1. non-crystalline Bi-La-Al-O (cation ratio Bi:La:Al = 56:38:6): ML-r2SCAN (remark: a learned potential made the glass) εs 22.2
2. non-crystalline boron barium aluminum oxide (Ba/(B+Ba+Al) = 0.32, Al/(B+Ba+Al) = 0.24): ML-r2SCAN (remark: a learned potential made the glass) εs 8.9
3. non-crystalline In-Se-Ti (29 at.% Se and 25 at.% Ti, balance In): ML-r2SCAN (remark: a learned potential made the glass) εs 24.4
4. amorphous Ta54Y22Al12Ti12 oxide: ML-r2SCAN (remark: a learned potential made the glass) εs 18.4
5. non-crystalline titanium tantalum silicon hafnium oxide (Ta/(Ti+Ta+Si+Hf) = 0.41, Si/(Ti+Ta+Si+Hf) = 0.08, Hf/(Ti+Ta+Si+Hf) = 0.06): ML-r2SCAN (remark: a learned potential made the glass) εs 20.3
6. amorphous Ba22In25Sb11Se42: ML-r2SCAN (remark: a learned potential made the glass) εs 21.4
7. non-crystalline zirconium silicon germanium boron oxide (Si/(Zr+Si+Ge+B) = 0.19, Ge/(Zr+Si+Ge+B) = 0.16, B/(Zr+Si+Ge+B) = 0.06): ML-r2SCAN (remark: a learned potential made the glass) εs 14.2
8. non-crystalline Se-Te (13 at.% Te, balance Se): ML-r2SCAN (remark: a learned potential made the glass) εs 11.3
9. amorphous Ta57Ti27Bi16 oxide: ML-r2SCAN (remark: a learned potential made the glass) εs 23.3
10. non-crystalline Ge-Se-Si (35 at.% Se and 17 at.% Si, balance Ge): ML-r2SCAN (remark: a learned potential made the glass) εs 16.2
11. non-crystalline tungsten aluminum oxide (Al/(W+Al) = 0.3): ML-r2SCAN (remark: a learned potential made the glass) εs 8.0
12. non-crystalline zirconium silicon zinc oxide (Si/(Zr+Si+Zn) = 0.28, Zn/(Zr+Si+Zn) = 0.22): ML-r2SCAN (remark: a learned potential made the glass) εs 14.8